Task: estimate the ML-r2SCAN result for LaMg2Nb4 (Pnma).
Answer: Fermi-surface rms average of vF 2.73 ×10⁵ m/s

Q: What does ML-r2SCAN give for tetragonal BaCoP2Rh (No. 119)?
A: The Fermi-surface rms average of vF is 4.32 ×10⁵ m/s.

Q: What does ML-r2SCAN+rVV10 give for trigonal Ge3In4S6Sb (No. 147)?
A: The Fermi-surface rms average of vF is 4.05 ×10⁵ m/s.

Q: What does ML-r2SCAN give for Y3Mg3PdAu2 (P-62m)?
A: The Fermi-surface rms average of vF is 3.83 ×10⁵ m/s.

Task: estimate the ML-r2SCAN result for tetragonal CrIr4Ti3 (No. 123).
Answer: Fermi-surface rms average of vF 3.20 ×10⁵ m/s

Q: What does ML-r2SCAN give for orthorhombic Co2FeN4 (No. 72)?
A: The Fermi-surface rms average of vF is 2.34 ×10⁵ m/s.

Task: estimate the ML-r2SCAN result for Pd8In2S (Immm).
Answer: Fermi-surface rms average of vF 5.09 ×10⁵ m/s

Task: estimate the ML-r2SCAN result for tetragonal Ga5MoNb (No. 123).
Answer: Fermi-surface rms average of vF 5.87 ×10⁵ m/s

Task: estimate the ML-r2SCAN result for tetragonal Ge5N3Ru2Sc2Yb3 (No. 129).
Answer: Fermi-surface rms average of vF 1.97 ×10⁵ m/s

Q: What does ML-r2SCAN give for SrRuIrGe2 (I-4m2)?
A: The Fermi-surface rms average of vF is 5.04 ×10⁵ m/s.

Task: estimate the ML-r2SCAN result for YFeGaN (P4/nmm).
Answer: Fermi-surface rms average of vF 4.77 ×10⁵ m/s

Task: estimate the ML-r2SCAN result for tetragonal Ag3AuIn4Sr2 (No. 115).
Answer: Fermi-surface rms average of vF 7.90 ×10⁵ m/s

Task: estimate the ML-r2SCAN result for orthorhombic RhSnYb (No. 62).
Answer: Fermi-surface rms average of vF 2.57 ×10⁵ m/s

Q: What does ML-r2SCAN give for tetragonal PSb2Ti5 (No. 140)?
A: The Fermi-surface rms average of vF is 2.32 ×10⁵ m/s.

Task: estimate the ML-r2SCAN result for monoclinic Mg2Mn2Zn (No. 15).
Answer: Fermi-surface rms average of vF 3.28 ×10⁵ m/s

Q: What does ML-r2SCAN+rVV10 give for monoclinic titanium monotelluride (No. 11)?
A: The Fermi-surface rms average of vF is 1.91 ×10⁵ m/s.

Task: estimate the ML-r2SCAN+U+rVV10 result for cubic Br8CsTl2W (No. 216).
Answer: Fermi-surface rms average of vF 1.68 ×10⁵ m/s

Task: estimate the ML-r2SCAN result for tetragonal Pd8SeZn2 (No. 123).
Answer: Fermi-surface rms average of vF 3.63 ×10⁵ m/s

Task: estimate the ML-r2SCAN result for tetragonal AlB2Ru5W2 (No. 127).
Answer: Fermi-surface rms average of vF 4.71 ×10⁵ m/s

Task: estimate the ML-r2SCAN result for tetragonal Al4MnRh5 (No. 123).
Answer: Fermi-surface rms average of vF 6.71 ×10⁵ m/s

Q: What does ML-r2SCAN+rVV10 give for trigonal Bi8La11Ni7Sb3Sn7 (No. 164)?
A: The Fermi-surface rms average of vF is 3.32 ×10⁵ m/s.

Task: estimate the ML-r2SCAN result for orthorhombic AgCa2Ni10Sr4 (No. 62).
Answer: Fermi-surface rms average of vF 2.14 ×10⁵ m/s

Task: estimate the ML-r2SCAN result for Mg2SbAu (Pmn21).
Answer: Fermi-surface rms average of vF 7.68 ×10⁵ m/s

Task: estimate the ML-r2SCAN result for orthorhombic CoIn2Mg2Ni (No. 72).
Answer: Fermi-surface rms average of vF 4.21 ×10⁵ m/s